Q: What does ML-r²SCAN give for Mn2TiAl (P4/mmm)?
A: The plasma frequency is 4.19 eV.

Task: estimate the ML-r²SCAN result for Hf2Al5Co3Ni (Fmm2).
Answer: plasma frequency 2.69 eV

Q: What does ML-r²SCAN give for NiCoRuPt (Pmmm)?
A: The plasma frequency is 5.39 eV.

Task: estimate the ML-r²SCAN result for Mg16Cu7Ge6Ir5Se3 (P-3m1).
Answer: plasma frequency 3.45 eV

Task: estimate the ML-r²SCAN result for Ti2Ni4IrAu3 (R3m).
Answer: plasma frequency 2.92 eV

Task: estimate the ML-r²SCAN result for Sc6Au5Ni (Cmmm).
Answer: plasma frequency 4.90 eV

Task: estimate the ML model of the bands' velocities (r2SCAN, with PBEsol's spin-orbit correction) result for Th3Be2Cl (Fmmm).
Answer: plasma energy in r2SCAN 2.74 eV

Q: What does ML-r²SCAN give for Ca2AgZn (Amm2)?
A: The plasma frequency is 4.80 eV.

Q: What does ML-r²SCAN give for Pd2Al (Pnma)?
A: The plasma frequency is 4.92 eV.

Q: What does ML-r²SCAN give for Mo2CoRh5 (Amm2)?
A: The plasma frequency is 3.31 eV.

Task: estimate the ML-r²SCAN result for LaTbPdGe2 (C2/m).
Answer: plasma frequency 2.29 eV

Q: What does ML-r²SCAN give for Zr4InC2Bi (P-6m2)?
A: The plasma frequency is 4.28 eV.

Task: estimate the ML-r²SCAN result for Mn3Ru3Sn2Ge (P-62m).
Answer: plasma frequency 3.15 eV

Task: estimate the ML-r²SCAN result for VCr2B6 (Immm).
Answer: plasma frequency 3.86 eV

Q: What does ML-r²SCAN give for La9Y6Al9Ga6Si10Ni5 (R3m)?
A: The plasma frequency is 1.89 eV.

Task: estimate the ML-r²SCAN result for ScTa3Ga6Fe2 (P63/mmc).
Answer: plasma frequency 2.10 eV

Q: What does ML-r²SCAN give for Ca4Al3TlRh8N8 (P2/m)?
A: The plasma frequency is 3.51 eV.

Task: estimate the ML-r2SCAN+rVV10 result for EuBe2Sb2 (P-3m1).
Answer: plasma frequency 1.36 eV

Task: estimate the ML-r²SCAN result for Ca2Pd4Ge3Si (P-4m2).
Answer: plasma frequency 5.13 eV

Task: estimate the ML-r²SCAN result for La3Sn4Pt2 (C2).
Answer: plasma frequency 2.25 eV

Q: What does ML-r²SCAN give for Sr2Yb3In9Ga7Ir (Immm)?
A: The plasma frequency is 2.78 eV.

Q: What does ML-r²SCAN give for Sc2Mg (P4/nmm)?
A: The plasma frequency is 2.79 eV.

Task: estimate the ML-r²SCAN result for HfZr3Fe6Co2 (I4/mmm).
Answer: plasma frequency 3.38 eV

Q: What does ML-r²SCAN give for HfTi2Mo (Immm)?
A: The plasma frequency is 4.22 eV.